Estimates, from a fitted model

For each compound: ML-estimated E_g [electron volts]; ML-estimated isotropic shear modulus [gigapascals]; ML-estimated enthalpy of formation [eV/atom]; ML-estimated average volume per atom [Å³]; ML-estimated point of fusion [K]
Mn0.34Zn0.66SiN2 = 3.94, 100, -1.01, 10.93, 1813
Ga0.7In0.3Se = 1.70, 18, -0.70, 25.5, 1034
CrS6Y3 = 1.40, 40, -1.99, 20.5, 1734
Al0.25Y0.75N [P63mc] = 2.80, 74, -1.75, 14.25, 2287
KTlS2 = 2.26, 14, -0.77, 26.5, 911
Ag3PS13W3 = 1.80, 12, -0.41, 22.0, 929
Ag2GeHgTe4 = 0.39, 14, -0.11, 30.8, 847
H9Rb2Re = 5.51, 7.5, -0.24, 13.66, 595
Cd3Ga6PS16Sb = 2.91, 20, -0.75, 22.7, 1147
Cu4Ga3Al0.98Ge0.02Se8 = 1.85, 30, -0.62, 21.7, 1299
Bi0.9La0.1CrTeO6 = 2.34, 69, -1.66, 12.70, 1635
Be0.96Zn0.04O = 9.28, 130, -3.08, 7.36, 2143
HgKLuTe3 = 1.59, 12, -1.03, 33.2, 1131
C0.9B0.1 = 3.69, 310, 0.06, 6.60, 2152
Cs3Nb9S32Se4 = 1.47, 14, -0.89, 23.9, 1051
Bi2K3Sm3Te9 = 0.84, 15, -1.14, 36.1, 1272
Al2As3BO12 = 5.76, 33, -2.17, 12.87, 1178
RbZr2V0.06P2.94O12 = 4.71, 45, -3.02, 14.58, 1756
Cs2Sn0.97Ga0.02I5.98 = 1.24, 5.0, -1.06, 44.3, 719
N7NaP4 = 4.88, 80, -0.58, 10.93, 1338
GeTe0.04O1.96 = 4.19, 41, -1.90, 12.76, 1343
BiFe0.9Cu0.1F3 = 2.30, 25, -2.05, 15.01, 955
N3Nb3O10Si2Sr3 = 2.84, 71, -2.73, 13.07, 1780
Lu0.7Nd0.3AsO4 = 5.41, 58, -2.67, 13.12, 1867